Estimated by a model fitted to DFT

## B3 AlAs, Na at an interstitial site next to substitutional Be on the Al site
ML-estimated HSE06 results
complex binding energy with E_F at the conduction band's bottom: 0.51 eV

## diamond, Na at an interstitial site and the N_C substitutional defect on neighbouring sites
surrogate HSE06 results
stabilization energy of the pair in N_C(+1) + Na_i(+1) → N_C–Na_i(+2): -1.13 eV

## α-quartz SiO2, nearest-neighbour configuration of substitutional Be on the Si site and Ge on the Si sublattice
ML-HSE06 results
binding energy of the -1 complex: 0.15 eV

## wurtzite AlN (P63mc), single Sb atom replacing Al adjacent to the H_i defect
ML-estimated HSE06 results
binding energy of the 0 complex: 1.37 eV